Calculated results with some random noise added

monoclinic HfO2, Ti at a Hf site
functional: approximate HSE06
transition level for +1/0 relative to the VBM: 0.85 eV

wurtzite GaN, Zn occupying one Ga site and the Li-on-Ga substitution on neighbouring sites
functional: approximate HSE06
remark: the host may rearrange around Li_Ga–Zn_Ga(+1); a lower state of Li_Ga–Zn_Ga(+1) may be missing; the host may rearrange around Li_Ga–Zn_Ga(0)
transition level above valence band (+1/0): 0.44 eV